formula	symmetry	case	functional	remark	result
ordered MgAs0.5P0.5	P2_12_12_1, orthorhombic	carbon incorporated on the phosphorus sublattice	ML-r²SCAN with HSE06 band edges	further charges may be stable	(0/-) thermodynamic transition level above the valence band edge 0.33 eV
SrAcAl3O7	Cmm2	-	ML-GW (G₀W₀@r²SCAN)	-	estimated band gap 7.00 eV
Cr2NbB2	P4/mbm, tetragonal	-	ML-r²SCAN, from the Fermi surface	-	⟨ħω_p⟩ 3.88 eV
titanium nitride (001) deposited on tin dioxide (110) (rutile structure)	-	-	ML-r²SCAN+rVV10 with HSE06 band edges	-	Ec − EF at the interface -0.60 eV
In0.0625Ga0.9375P0.9375Sb0.0625/GaAsSb (Sb fraction 0.0625) heterostructure, strained to InP (001)	-	-	ML-HSE06 + SOC	this method failed a lab check	valence band offset (In0.0625Ga0.9375P0.9375Sb0.0625 relative to GaAs0.9375Sb0.0625) -0.17 eV
amorphous SiO2/HfO2 with an oxide layer of 50% Al and 50% Tl	-	-	ML-r2SCAN meta-GGA	a learned potential made the glass; this method failed a lab check; the HfO2 is largely crystalline	shift in threshold voltage -0.729 V
TiNbVO6	P2_1, monoclinic	-	ML-r²SCAN, with HSE06's ε∞	-	εs 69
crystalline Mo3CuN4 on alumina, with 4.5 interfacial O atoms per nm²	-	-	ML-r2SCAN meta-GGA	a learned potential made the glass; this method failed a lab check	EWF 5.39 eV
AuZn2AlTi4	I-42m, tetragonal	-	ML-r²SCAN+rVV10	-	shear elastic modulus 54 GPa
non-crystalline SiTaOxNy (Si:Ta = 69:31, O:N = 81:19)	-	-	an ML model of a learned potential	-	density 4.00 g/cm³
a-B26C3Co71	-	-	ML-r2SCAN meta-GGA	a learned potential made the glass	energy of formation from the elements 0.04 eV per atom
amorphous Al60Cu40	-	-	ML-r2SCAN meta-GGA	a learned potential made the glass	density 4.83 g/cm³
amorphous SiO2/HfO2 stack with an oxide layer whose cations are 50% indium and 50% yttrium	-	-	ML-r2SCAN meta-GGA	a learned potential made the glass; this method failed a lab check; the HfO2 is largely crystalline	shift in threshold voltage -0.263 V
cerium dialuminide (331)	Fd-3m, cubic	-	ML-r2SCAN meta-GGA	-	surface energy 1.29 J m⁻²
Li3Ba3Ca4N4 (101)	Immm, orthorhombic	-	ML-r2SCAN meta-GGA	-	surface energy 0.40 J m⁻²
Ag4UO5 (001)	C2/c, monoclinic	from the bulk band edges	ML-r2SCAN meta-GGA	-	E_vac − E_VBM 5.52 eV
RbMoO4	I4_1/a, tetragonal	rhenium incorporated on the molybdenum sublattice	ML-HSE06 hybrid DFT	further charges may be stable	(+/0) thermodynamic transition level above the valence band edge 3.01 eV
tin dioxide (110) (P4_2/mnm)/RbTmS2(0001) (R-3m), lattice match 3	-	-	ML-r²SCAN+rVV10	this method failed a lab check	work of interfacial separation 0.54 J m⁻²
InTl3P4	P-43m	interstitial Tl, in the growth that favours it most	ML-r²SCAN with HSE06 band edges	further charges may be stable	defect formation energy at mid-gap 1.73 eV
Ga3Cu on amorphous SiO2	-	-	ML-r2SCAN meta-GGA	a learned potential made the glass; this method failed a lab check	EWF 4.20 eV
RaSm2PdO5	P4/mbm, tetragonal	300 K	ML-r2SCAN meta-GGA	-	lattice thermal conductivity without isotope scattering 3.4 W m-1 K-1
Cu7Hg3Ru3PtSe16	R-3m, rhombohedral	-	ML-r²SCAN+rVV10	-	formation energy from the elements -0.23 eV per atom
SnTiO4	C2/m, monoclinic	-	ML-HSE06 hybrid DFT	-	estimated band gap 4.29 eV
LiNiAsO4	R-3	-	ML-r²SCAN+U	-	bulk modulus B 94 GPa